# ML estimates for materials that may not exist (not first-principles results)

With ML-r2SCAN with HSE06 band edges, we obtain for TaIr<sub>3</sub>/β-Ga<sub>2</sub>O<sub>3</sub>(001) (remark: this method failed a lab check) an n-SBH of 0.5 eV.